Cu3Ti4S8 (R3m); ML-r²SCAN+rVV10; E: 113 GPa